Formula	Space group	System	Method	Remark	Result
Zn2TeSe	No. 160	Li substituting for Zn	an ML model of the study of a defect (r2SCAN+rVV10, against HSE06's band edges, with one trapped carrier's self-interaction removed)	further charges may be stable	defect formation energy (DFE) with E_F at the center of the band gap, under defect-favoring growth conditions -0.1 eV
RaSn4Te5	No. 129	-	ML-r2SCAN+rVV10	-	estimated E_g 0.4 eV
TlBaLaSi3O9	Cc	Si on La's site, in the growth that favours it most	ML-r2SCAN with HSE06 band edges	further charges may be stable	formation energy (E_F = E_g/2) 3.4 eV
AgCaVO4	No. 82	-	ML-r2SCAN meta-GGA	-	E_form -2.4 eV atom⁻¹
Mn5B2As	I4/mcm	(101) surface	ML-RPBE	-	E_ad of O using RPBE -0.9 eV
interface of AlxGa1−xSb (x = 0.4375) with AlAs1−xSbx (x = 0.75), (001) orientation, at the in-plane lattice constant of GaSb	-	-	ML-HSE06 + SOC	this method failed a lab check	conduction band offset of AlAs0.25Sb0.75 with respect to Al0.4375Ga0.5625Sb -0.1 eV
amorphous As14Ge5Se81	-	-	ML-HSE06 hybrid DFT	a learned potential made the glass	estimated E_g (without band tails) 2.2 eV
Ba4Mn3O10	No. 64	-	ML-r2SCAN+rVV10	-	E_form -2.7 eV atom⁻¹
Ba2(OH)2IY	P3m1	-	ML-r2SCAN meta-GGA	-	average electron effective mass 0.9 m_0
La6MgSn2O14	No. 143	-	ML-r2SCAN+rVV10	-	hole effective mass 4 m_0
non-crystalline Ni74Nb26	-	-	ML-r2SCAN meta-GGA	a learned potential made the glass	density ρ 9.0 g/cm³
Cs2V3O7	P-3	-	ML-HSE06 hybrid DFT	-	estimated E_g 3.1 eV
YAuZn3Cr	No. 107	(116) surface	ML-r2SCAN meta-GGA	-	surface energy 1.3 J/m2
KCl(110)/Ca(111) interface	-	-	ML-r2SCAN+rVV10	this method failed a lab check	W_sep 0.4 J/m2
FeIr2Se4	No. 12	at 300 K	ML-r2SCAN meta-GGA	-	lattice contribution to thermal conductivity in the isotopically pure limit 3 W/(m K)
MgSe2O5 (magnesium diselenite)	No. 60	-	ML-r2SCAN+rVV10	-	K_0 70 GPa